# Machine-learning estimates for real and hypothetical materials

| Compound | Space group | Case | Theory | Remark | Transition level ε(1+/0) measured from the VBM [eV] |
|---|---|---|---|---|---|
| ScVWO7 | P1 | O vacancy | ML-r²SCAN+rVV10 with HSE06 band edges | further charges may be stable | 3.85 |
| Bi2Ge3O9 | P63/m | calcium incorporated on the bismuth sublattice (CaBi) | ML-r²SCAN with HSE06 band edges | further charges may be stable | 0.48 |
| SrCaO2 | Pnma | Ca vacancy | ML-HSE06 hybrid DFT | further charges may be stable | 0.40 |
| LiCuCO3 | P21/c | Mg on Cu's site | ML-HSE06 hybrid DFT | further charges may be stable | 1.96 |
| CdPd2S4 | P21/m | fluorine incorporated on the sulfur sublattice (FS) | ML-DD-RSH-CAM | further charges may be stable | 0.49 |
| AgGa3As2Se2 | P-4m2 | interstitial Li | ML-r²SCAN+rVV10 with HSE06 band edges | further charges may be stable | 0.98 |
| KMg2PTe | C2/m | magnesium-on-potassium antisite (MgK) | ML-HSE06 hybrid DFT | further charges may be stable | 2.24 |
| iron monoantimonide (FeSb) | F-43m | antimony-on-iron antisite (SbFe) | ML-r²SCAN+rVV10 with HSE06 band edges | further charges may be stable | 0.70 |
| MgB7 | Imma | Ir on B's site | ML-HSE06 hybrid DFT | further charges may be stable | 1.14 |
| Ca3GeO | Pm-3m | lanthanum incorporated on the calcium sublattice (LaCa) | ML-r²SCAN with HSE06 band edges | further charges may be stable | 0.42 |
| CsSm(CO3)2 | C2/c | titanium incorporated on the samarium sublattice (TiSm) | ML-HSE06 hybrid DFT | further charges may be stable; 4f levels left out | 2.72 |
| K4TaNb3O12 | R3 | K on Ta's site | ML-r²SCAN with HSE06 band edges | further charges may be stable | 1.37 |
| Li4PN3 | P-6m2 | P on N's site | ML-r²SCAN with HSE06 band edges | further charges may be stable | 0.68 |
| arsenic tritelluride (As2Te3) | P21/c | fluorine incorporated on the tellurium sublattice (FTe) | ML-HSE06 hybrid DFT | further charges may be stable | 0.61 |
| Li4SrBi2 | R-3m | lithium-on-bismuth antisite (LiBi) | ML-DD-RSH-CAM | further charges may be stable | 0.47 |
| lanthanum niobate (LaNbO4) | P2/c | native niobium interstitial (Nb_{i}) | ML-HSE06 hybrid DFT | further charges may be stable | 3.96 |
| BaCaY2Sb2Te8 | Pban | Te on Ca's site | ML-r²SCAN with HSE06 band edges | further charges may be stable | 0.29 |
| BaOF | C2/m | oxygen vacancy (VO) | ML-DD-RSH-CAM | further charges may be stable | 2.36 |
| SrCuAs | P63/mmc | C on As's site | ML-HSE06 hybrid DFT | further charges may be stable | 0.01 |
| Cu2MoO5 | C2/c | zinc at an interstitial site (Zn_{i}) | ML-HSE06 hybrid DFT | further charges may be stable | 2.36 |
| SrAgSb | P63/mmc | native silver interstitial (Ag_{i}) | ML-r²SCAN+rVV10 with HSE06 band edges | further charges may be stable | 0.34 |
| half-Heusler TaRuSb | - | tellurium incorporated on the antimony sublattice (TeSb) | ML-DD-RSH-CAM | further charges may be stable | 1.21 |
| SrYF5 | C2/c | gadolinium incorporated on the strontium sublattice (GdSr) | ML-HSE06 hybrid DFT | further charges may be stable; 4f levels left out | 8.37 |
| Ag2Mo2O7 | P-1 | interstitial H | ML-r²SCAN with HSE06 band edges | further charges may be stable | 2.31 |